Estimates from a network trained on simulations for materials that may not exist (not first-principles results).

With ML-r2SCAN+rVV10 with HSE06 band edges, we obtain for Si3Ge(112) [P-4m2] [diamond structure (110)] covered by Zn2PN3(100) [Cmc21], fit 2 a valence band step from Si3Ge to Zn2PN3 of -2.06 eV.

With ML-r2SCAN+rVV10 with HSE06 band edges, we obtain for ZnGa2O4(110) [Fd-3m] covered by Li2Se(111) [Fm-3m], fit 2 a valence band step from ZnGa2O4 to Li2Se of 2.62 eV.